Estimates, from a fitted model

compound | ML-estimated atomic volume [Å³]
Y1.88Lu0.12Au5F21: 15.3
Be2AgB3O7: 9.7
Yb4Ge3H6O9: 11.7
K0.06Cs0.94As4F13: 17.0
KCoAu2.95Ga0.05C6N6: 18.8
Pb5Au2O8 [F222]: 17.3
Ti3Sb0.3Bi0.7: 18.6
Zn0.88Mg0.12O: 12.0
MnClO2 [P2_1/c]: 16.2
La3Zn3Si2SbO14: 13.2
K2Sb2Pd: 33
Sr2CdSeO6: 13.2
CsV6F5: 14.7
Ba2GeO2 [C2/c]: 23
RbSb4Cl13 [I4/m]: 29
Mg3YNi9SiRu: 13.4